At the ML-r2SCAN level, Cs4MgSb3 in P21 shows a mean lattice thermal conductivity with one isotope of each element at 300 K by the Boltzmann equation in r2SCAN of 0.29 W/(m K). According to ML-r2SCAN, Li3PtCu5Sn3 in Cmc21 has a plasma frequency of 4.9 eV. At the ML-r²SCAN with hybrid band edges level, amorphous Lu0.7La0.3O0.91N0.39 on GaN (remark: a learned potential made the glass; this method failed a lab check) shows an electron barrier of 0.9 eV. At the ML-r2SCAN level, Zr6NSe5O21F15 in P1 shows a shear modulus of 10 GPa. According to ML-r²SCAN+rVV10, an YSi2(10-10) (P6/mmm)/Ta4AlC3(0001) (P63/mmc) stack (remark: this method failed a lab check) has a work of separation of 3.9 J/m². At the ML-r2SCAN level, ZrCo12Bi3 in P4/mmm shows a plasma frequency of 3.0 eV. At the ML-GW (G0W0@r²SCAN) level, Sr2OBr2 in Ibam shows an estimated band gap of 5.7 eV. According to ML-r2SCAN, Sn5InMg6 in Immm has a plasma frequency of 8.5 eV.